Learned estimates of DFT results

[ML-r2SCAN] rhombohedral RaLa2Ti9In5Ag2 in R-3m, no. 166: imaginary part of the interband dielectric function at 3 eV = 12
[ML-r2SCAN] Os3Ga in R-3m: imaginary part of the interband dielectric function at 3 eV = 23
[ML-r2SCAN] orthorhombic Y3Au2Pt2 in Immm, no. 71: imaginary part of the interband dielectric function at 3 eV = 10
[ML-r2SCAN] tetragonal La2HfIr4Ge3 in P-4m2, no. 115: imaginary part of the interband dielectric function at 3 eV = 16
[ML-r2SCAN] Rh2Pt9Au in P4/mmm: imaginary part of the interband dielectric function at 3 eV = 12
[ML-r2SCAN] orthorhombic Sr4Pd5ZnSi6 in Cmmm, no. 65: imaginary part of the interband dielectric function at 3 eV = 6.0
[ML-r2SCAN] orthorhombic Y5HfAg5Ir in Imm2, no. 44: imaginary part of the interband dielectric function at 3 eV = 9
[ML-r2SCAN] rhombohedral LaMg3Cu8 in R3m, no. 160: imaginary part of the interband dielectric function at 3 eV = 10